Output of a DFT surrogate for known or invented materials.

Crystal  Symmetry  System  Method  Remark  Result
Ga(010) on top of B-terminated AlB2(10−14)  -  -  ML-r2SCAN+rVV10  this method failed a lab check  reversible work per unit area to separate the interface into two free surfaces 2.0 J/m^2
CaInSe2H  P3m1  Sr at the Ca position  an ML model of the study of a defect (r2SCAN+rVV10, against HSE06's band edges, with one trapped carrier's self-interaction removed)  further charges may be stable  E_form (mid-gap Fermi level, growth conditions favoring the defect) 0.1 eV
film of tetragonal Sn(101) on 4H-CdBr2(0001) [4H polytype]  -  -  ML-r2SCAN+rVV10 with HSE06 band edges  this method failed a lab check  electron barrier height 0.3 eV
CaAg5Ga7  Imm2  -  ML-r2SCAN  -  ωp 5.0 eV